According to ML-r²SCAN, SrZn₃TiN₄ in Cm has a static εr of 17.8.
At the ML-r²SCAN level, SrP₂O₆ (strontium metaphosphate) in C2/c shows a static εr of 6.15.
According to ML-r²SCAN and r²SCAN+rVV10, ZnCo₂S₄ in P-42m has a static εr of 11.9.
At the ML-r²SCAN and HSE06 level, Na₆Ge₃MoP₆O₂₄ in P2₁ shows a static εr of 7.6.
At the ML-r²SCANh level, Zr₃GeO₈ in P1 shows a static εr of 19.7.
According to ML-r²SCAN, CaZn₂Se₃ in Immm has a static εr of 27.5.
At the ML-r²SCAN level, CaHf₂O₅ in C2/c shows a static εr of 20.0.
According to ML-r²SCAN, SbB₃O₆ in Ibam has a static εr of 12.0.
According to ML-PBEsol+U, CaMnP₂O₇ (calcium manganese pyrophosphate) in P2₁/c has a static εr of 8.8.
At the ML-PBEsol+U level, K₃Eu₃Mg₂Fe₂O₁₁ in Pmm2 shows a static εr of 16.6.
According to ML-r²SCAN, Nd₄I₃N₂Cl₃ in Pmc2₁ has a static εr of 11.9.
According to ML-r²SCAN, CaO₃ in Aea2 has a static εr of 9.1.
According to ML-r²SCAN, InSbO₄ (indium antimonate) in P2₁/c has a static εr of 11.9.
According to ML-r²SCAN and PBEsol+U, VON in C2/m has a static εr of 44.2.
At the ML-HSE06 level, CuCrRu₂O₈ in C2/m shows a static εr of 24.4.
At the ML-r²SCAN and r²SCAN+rVV10 level, BaAg₂GeTeO₃ in P1 shows a static εr of 13.0.
At the ML-r²SCAN+U and HSE06 level, RbNaFeSi₄O₁₀ in P-1 shows a static εr of 6.16.
At the ML-r²SCAN and HSE06 level, Ni₅O₂(AsO₄)₂ in P1 shows a static εr of 8.7.
According to ML-r²SCAN+U, LuAg3Bi3As3O18 in R-3 has a static εr of 21.2.
According to ML-r²SCAN, Ti₃SnO₈ in R32 has a static εr of 66.
At the ML-r²SCAN level, VSbO₂F₆ in Pca2₁ shows a static εr of 5.29.
At the ML-r²SCAN+U level, In₂PClO₈ in I4₁md shows a static εr of 9.3.
According to ML-r²SCAN+U and HSE06, NiGeTeO6 in P-31c has a static εr of 10.0.
According to ML-r²SCAN+U and HSE06, BaPa₂S₆ in C2/m has a static εr of 14.6.